Approximate values from a learned model for real and hypothetical materials:

Y2Mn2Te5 (R-3m); ML-r2SCAN+rVV10, with HSE06's ε∞; ε(0): 17.0
Ti6In6Ag3Au (P21/m); ML-r2SCAN meta-GGA; plasma energy ħω_p: 2.11 eV
K₃NbSe₄ (Pnma, orthorhombic), substitutional manganese impurity at the niobium site (MnNb); ML-r2SCAN+rVV10 with HSE06 band edges (remark: further charges may be stable); (0/-) thermodynamic transition level above the valence band edge: 1.50 eV
Fddd TiGe2(111) on P-4m2 Si3Ge(112) [diamond structure (110)]; ML-r2SCAN+rVV10 with HSE06 band edges (remark: this method failed a lab check); Schottky barrier height for electrons: 0.41 eV
film of tetragonal Fe₂B (101) on tetragonal AgInS₂ (101); ML-r2SCAN+rVV10 with HSE06 band edges (remark: this method failed a lab check); Schottky barrier height for electrons: 0.21 eV
Al27Cu9TeAs17PSe20 (Pmm2); ML-r2SCAN meta-GGA; G-modulus: 33.1 GPa
melt-quenched amorphous hafnium boron oxynitride (B/(Hf+B) = 0.1, N/(N+O) = 0.32); ML-r2SCAN+rVV10 (remark: a learned potential made the glass); formation energy E_f: -2.95 eV/atom
YTiGe (I4/mmm), (001) surface; ML-r2SCAN meta-GGA; surface formation energy: 0.82 J/m^2
Zn₃MoO₆ (C2, monoclinic); ML-r2SCAN meta-GGA; G-modulus: 37.3 GPa
Fe₃₃Se₄ (R3, rhombohedral); ML-r2SCAN+rVV10; estimated energy band gap: 0.00 eV
melt-quenched amorphous Si₀.₀₈Sb₀.₀₇Se₀.₈₅; ML-r2SCAN+D3 (remark: a learned potential made the glass); energy of formation: -0.06 eV/atom
cubic Au (110) deposited on orthorhombic CaCl₂ (110), fit 2; ML-r2SCAN+rVV10 (remark: this method failed a lab check); work of interfacial separation: 0.45 J/m^2